an ML model of the study of a defect (r2SCAN+rVV10, against HSE06's band edges) predicts that a Pt interstitial defect in TeO (space group Pca21, #29) (remark: further charges may be stable) has a formation energy of the defect with the Fermi level at mid-gap, under growth conditions that favour it of 2.32 eV.
ML-r2SCAN+rVV10 with HSE06 band edges gives a film of spinel ZnRh2O4(100) on tetragonal FeGa3(101), lattice match 2 a VBO (ZnRh2O4 − FeGa3) of -0.72 eV.